Estimates from a network trained on simulations (not calculations)

amorphous Ge9Si2Te89; an ML model of a learned potential; density (d) 5.55 g/cc
MnO(SeO3) in P21/c, (001) surface; ML-r²SCAN+rVV10; VBM depth below vacuum 6.47 eV
Cs2TlInCl6 in No. 166; ML-r²SCAN and r²SCAN+rVV10; static k value 8.9
BiScNi4 in No. 6; ML-r²SCAN+rVV10; shear modulus G 45.3 GPa